Surrogate-model predictions

Compound  Functional  Remark  Result
Pm-3m AuZn(111) on Pnnm PtO2(010)  ML-predicted r2SCAN+rVV10  this method failed a lab check: work of separation  work per unit area to separate the interface into two free surfaces 3 J/m²
Al(111)/Li3PO4(110) (lithiophosphate structure)  ML-predicted r2SCAN+rVV10  this method failed a lab check: a work of adhesion's change between two substrates  reversible work per unit area to separate the interface into two free surfaces 0.5 J/m²
TaN(100) [Fm-3m]/YMg(110) [Pm-3m] stack  ML-predicted r2SCAN+rVV10  -  work per unit area to separate the interface into two free surfaces 2.5 J/m²
Nb2GaC(0001) [P63/mmc]/Ru5Si3(110) [Pbam] stack  ML-predicted r2SCAN+rVV10  -  work per unit area to separate the interface into two free surfaces 5.3 J/m²
Ta(110) [Im-3m]/TaNi3(100) [Pmmn] stack  ML-predicted r2SCAN+rVV10  -  work per unit area to separate the interface into two free surfaces 5.1 J/m²
Ti2AlN(0001) [P63/mmc]/LaSb(100) [Fm-3m] stack  ML-predicted r2SCAN+rVV10  -  work per unit area to separate the interface into two free surfaces 2.4 J/m²
TiAlN2(110) [P4/mmm] [rock salt (100)]/SiO2(100) [P41212] stack  ML-predicted r2SCAN+rVV10  this method failed a lab check: work of separation  work per unit area to separate the interface into two free surfaces 2.3 J/m²
P63/mmc Pt2Si3(10-10) on R32 Ni3S2(10-11)  ML-predicted r2SCAN+rVV10  -  work per unit area to separate the interface into two free surfaces 1.6 J/m²
Pm-3m LaPd3(110) on Cmcm Pd3S(001)  ML-predicted r2SCAN+rVV10  -  work per unit area to separate the interface into two free surfaces 3.1 J/m²
Fm-3m HoTe(100) on I-42m Ag2BaGeS4(001)  ML-predicted r2SCAN+rVV10  this method failed a lab check: work of separation  work per unit area to separate the interface into two free surfaces 0.8 J/m²
P63/mmc Mg(0001) on I41/amd Mo2N(100)  ML-predicted r2SCAN+rVV10  -  work per unit area to separate the interface into two free surfaces 2.4 J/m²
PrHg(110) [Pm-3m]/ZrB12(100) [Fm-3m] stack  ML-predicted r2SCAN+rVV10  -  work per unit area to separate the interface into two free surfaces 2.8 J/m²
TaSb2(10-1) [C2/m]/Ta2N(0001) [P-31m] stack  ML-predicted r2SCAN+rVV10  -  work per unit area to separate the interface into two free surfaces 2.6 J/m²
Mo(100) [Im-3m]/Na2HgO2(001) [I4/mmm] stack  ML-predicted r2SCAN+rVV10  this method failed a lab check: work of separation  work per unit area to separate the interface into two free surfaces 2.8 J/m²
PbBr2(001) [Pnma]/K2Pt(111) [Fm-3m] stack  ML-predicted r2SCAN+rVV10  -  work per unit area to separate the interface into two free surfaces 0.6 J/m²
ScNi2(100) [Fd-3m]/Ga2O3(10-11) [R-3c] stack  ML-predicted r2SCAN+rVV10  this method failed a lab check: work of separation  work per unit area to separate the interface into two free surfaces 4.1 J/m²